| Crystal | Space group | Theory | Electron effective mass [m0] |
|---|---|---|---|
| Be2ZnCd3Si2Sn4As12 | P-1 | ML-r²SCAN | 0.082 |
| Tl3Zn3Te14Se | P21/c | ML-r2SCAN+rVV10 | 0.62 |
| GaSb3O14P2 | R-3m | ML-r2SCAN+rVV10 | 0.44 |
| AgFrGeF6 | C222 | ML-r²SCAN | 0.55 |
| BaSrP2PbO9 | P1 | ML-r2SCAN+U | 0.92 |
| Sr3PBr3 | I4_132 | ML-r2SCAN+rVV10 | 0.56 |
| C12H16Br2 | P2_1/c | ML-r2SCAN+rVV10 | 3.0 |
| TlCuPTeSe2 | P21/c | ML-r²SCAN | 0.68 |
| Mn2SeTi3(PO4)6 | R3 | ML-r2SCAN+U | 33 |
| SmLiP4O12 | C2/c | ML-r²SCAN | 0.55 |
| C12H12BiBr3O2 | Pmc2_1 | ML-r2SCAN+rVV10 | 3.0 |
| Bi4CdZn7Cs4Cl32 | C2 | ML-r2SCAN+U+rVV10 | 3.3 |
| CuLaRaS3 | Cmcm | ML-r2SCAN+rVV10 | 0.67 |
| Fr3P2I9 | Cmcm | ML-r2SCAN+rVV10 | 0.49 |
| FeTiKS2O9 | Imm2 | ML-r2SCAN+U | 12.3 |
| Li4SeSO8 | Cm | ML-r²SCAN | 0.86 |
| C3H10AsBr | P2_1/m | ML-r2SCAN+rVV10 | 1.17 |
| ZrMgSe3 | P2_1/m | ML-r2SCAN+rVV10 | 0.69 |
| pyrochlore Mo2Dy2O7 | - | ML-r2SCAN+U | 1.18 |
| Nb3SeBr7 | P3m1 | ML-r2SCAN+rVV10 | 2.71 |
| La2O3 | P-3m1 | ML-r²SCAN | 1.22 |
| Tl2YAuBr6 | P1 | ML-r2SCAN+rVV10 | 1.17 |
| Mg3Al4Te4Pb2Se8 | C2/m | ML-r2SCAN+rVV10 | 0.58 |
| NpRh2Li3Se6 | C2/m | ML-r²SCAN | 0.75 |